# Surrogate-model predictions for known or invented materials

Q: What does ML-hybrid DFT (HSE06) give for Rb$_{2}$Ag$_{2}$ZrSe$_{4}$ (C222, #21)?
A: The predicted band gap is 2.56 eV.